# Properties predicted by machine learning for materials that may not exist (not calculations)

We ran ML-DFT (r2SCAN) on melt-quenched amorphous Co0.8Hf0.07B0.13 (remark: a learned potential made the glass) and found that its per-atom formation energy is 0.00 eV atom⁻¹.

When Cu2PuI8 (C2/m, no. 12) (temperature: 300 K) is calculated with ML-r2SCAN+U+rVV10, the isotopically pure lattice thermal conductivity is 0.52 W/(m K).

We ran ML-r2SCAN+rVV10 on Na(110) in contact with Hf-ended SrHfO3(010) (remark: this method failed a lab check) and found that its work of separation W_sep is 0.81 J m⁻².

We ran ML-r2SCAN with HSE06's shift on glassy Hf0.55La0.34Bi0.11O1.78 (remark: a learned potential made the glass; this method failed a lab check) and found that its estimated optical band gap Eg from the Tauc plot is 4.33 eV.

When the (100) CuHg2BSe4 surface (I-4, no. 82) (from the bulk band edges) is calculated with ML-hybrid DFT (HSE06), the valence band maximum below the vacuum level is 5.34 eV.

We ran ML-DFT (r2SCAN) on BeZnS2 (Pmn2_1, no. 31) and found that its mh* is 0.73 m0.

When TiNi2Ga on β-Ga2O3(001) is calculated with ML-r2SCAN with HSE06 band edges (remark: this method failed a lab check), the φBn is 0.12 eV.

When VPt in contact with a-ZrO2 is calculated with ML-DFT (r2SCAN) (remark: a learned potential made the glass; this method failed a lab check), the effective metal work function is 4.27 eV.

When CsBa5Li2Mg2Cl17 (P1, no. 1) is calculated with ML-r2SCAN+rVV10, the me* is 0.69 m0.

When Ni(100)/single-layer InSe is calculated with ML-r2SCAN+rVV10 with HSE06 band edges (remark: this method failed a lab check), the φBn is 0.58 eV.

We ran ML-DD-RSH-CAM on Nb on Te's site in LaTe2O5Br (I4/mmm) (remark: further charges may be stable) and found that its charge-state transition level (0/-1) referenced to the VBM is 3.32 eV.

We ran ML-r2SCAN+rVV10 on C22H38F6MnN8O4P (P-1, no. 2) and found that its me* is 28 m0.

When the In0.875Ga0.125As/Al0.0625Ga0.9375As0.0625Sb0.9375 interface, coherently strained to (001)-oriented InP is calculated with ML-HSE06 + SOC (remark: this method failed a lab check), the valence-band offset (In0.875Ga0.125As minus Al0.0625Ga0.9375As0.0625Sb0.9375) is -0.66 eV.

We ran ML-r2SCAN+rVV10 on double-layer NaF(H2O)2 (remark: this method failed a lab check) and found that its ideal work of separation is 0.551 J m⁻².

We ran ML-r2SCAN with HSE06's shift on glassy Ga0.07Te0.77Se0.16 (remark: a learned potential made the glass; this method failed a lab check) and found that its estimated optical band gap Eg from the Tauc plot is 0.59 eV.

When PaVO5 (P2_1, no. 4) is calculated with ML-r2SCAN+U (remark: without LO-TO splitting), the maximum zone-center phonon frequency (no LO-TO splitting) is 933 cm⁻¹.

We ran ML-DFT (r2SCAN) on the interface between SrVO3 and SiGe(110) and found that its specific interfacial energy is -1.55 J m⁻².

When TiAl(101) on SiO2(111) (α-cristobalite structure) is calculated with ML-r2SCAN+rVV10 (remark: this method failed a lab check), the work of separation W_sep is 1.14 J m⁻².

We ran ML-r2SCAN with HSE06 band edges on TiN on 3C-SiC(110) (remark: this method failed a lab check) and found that its φBn is 0.44 eV.

When CrSi on Si(001) is calculated with ML-r2SCAN with HSE06 band edges (remark: this method failed a lab check), the φBn is 0.59 eV.

We ran ML-hybrid DFT (HSE06) on Cs2K3Rb4Sb2N (P63/mmc) and found that its estimated band gap is 0.88 eV.

We ran ML-hybrid DFT (HSE06) on LaRhGeMg (P2_1/m, no. 11) and found that its estimated band gap is 0.00 eV.

We ran ML-DFT (r2SCAN) on InF3 (Cmcm, no. 63) and found that its isotope-pure κph at T = 300 K, averaged over directions (BTE, r2SCAN) is 3.19 W/(m K).

When Ba5La10Y8NiAg (P3m1, no. 156) is calculated with ML-DFT (r2SCAN), the G-modulus is 13.0 GPa.